Estimates, from a fitted model

The room-temperature ML-estimated α_L of Bi$_2$S$_{2.4}$Se$_{0.6}$ is 12 10⁻⁶/K. The room-temperature ML-estimated α_L of Hf0.35Ta0.65C0.94 is 7.5 10⁻⁶/K.